{"formula": "Pd₅GaSi", "sg": "P4/mmm", "xc": "ML-DFT (r2SCAN)", "elastic tensor component C13 [GPa]": 140}
{"formula": "Ca₂NiGa", "sg": "P2₁/m", "xc": "ML-DFT (r2SCAN)", "elastic tensor component C13 [GPa]": 29}
{"formula": "UNiAg", "sg": "P-62m", "xc": "ML-DFT (r2SCAN)", "elastic tensor component C13 [GPa]": 88}
{"formula": "Ni₅Ag₃", "sg": "P6₃/mcm", "xc": "ML-DFT (r2SCAN)", "elastic tensor component C13 [GPa]": 97}
{"formula": "SrMnIrSi₂", "sg": "Cc", "xc": "ML-DFT (r2SCAN)", "elastic tensor component C13 [GPa]": 50}
{"formula": "Y₃PN₅", "sg": "I4/mcm", "xc": "ML-DFT (r2SCAN)", "elastic tensor component C13 [GPa]": 109}
{"formula": "KClO₃", "sg": "P2₁/m", "xc": "ML-DFT (r2SCAN)", "elastic tensor component C13 [GPa]": 11}
{"formula": "Ag6W2O7ClF3", "sg": "P3m1", "xc": "ML-DFT (r2SCAN)", "elastic tensor component C13 [GPa]": 60}
{"formula": "MgZr₉Zn₂", "sg": "P4/mmm", "xc": "ML-DFT (r2SCAN)", "elastic tensor component C13 [GPa]": 69}
{"formula": "Ba2Ca3Sb2O2", "sg": "P3m1", "xc": "ML-DFT (r2SCAN)", "elastic tensor component C13 [GPa]": 25}
{"formula": "Sc5Cr4Pd", "sg": "P4/mmm", "xc": "ML-DFT (r2SCAN)", "elastic tensor component C13 [GPa]": 52}
{"formula": "La₃Fe₂Ge₂N₃", "sg": "P4mm", "xc": "ML-DFT (r2SCAN)", "elastic tensor component C13 [GPa]": 76}
{"formula": "CsRbSb₂N₂F₁₄", "sg": "P-42c", "xc": "ML-r2SCAN+rVV10", "elastic tensor component C13 [GPa]": 8}
{"formula": "Mg₂Zr₂BeZn₃Rh", "sg": "R3m", "xc": "ML-DFT (r2SCAN)", "elastic tensor component C13 [GPa]": 59}
{"formula": "Y2MgPt9", "sg": "P4/mmm", "xc": "ML-DFT (r2SCAN)", "elastic tensor component C13 [GPa]": 155}
{"formula": "BaNa₆F₁₂", "sg": "R-3m", "xc": "ML-DFT (r2SCAN)", "elastic tensor component C13 [GPa]": 29}
{"formula": "Y₂ZnPd", "sg": "Pc", "xc": "ML-DFT (r2SCAN)", "elastic tensor component C13 [GPa]": 59}
{"formula": "Zr₂CoO₃Si₄", "sg": "P-4m2", "xc": "ML-DFT (r2SCAN)", "elastic tensor component C13 [GPa]": 104}
{"formula": "MgAsN", "sg": "P2₁/m", "xc": "ML-DFT (r2SCAN)", "elastic tensor component C13 [GPa]": 40}
{"formula": "HfRuPtCu", "sg": "Pmmm", "xc": "ML-DFT (r2SCAN)", "elastic tensor component C13 [GPa]": 177}
{"formula": "BaBiO₂Br", "sg": "Cmcm", "xc": "ML-DFT (r2SCAN)", "elastic tensor component C13 [GPa]": 26}
{"formula": "PtAu₃Al", "sg": "Cmcm", "xc": "ML-DFT (r2SCAN)", "elastic tensor component C13 [GPa]": 141}
{"formula": "Sc₄PdCrAg₂", "sg": "R-3m", "xc": "ML-DFT (r2SCAN)", "elastic tensor component C13 [GPa]": 59}
{"formula": "Ba₃OAlGe₂", "sg": "Imm2", "xc": "ML-DFT (r2SCAN)", "elastic tensor component C13 [GPa]": 25}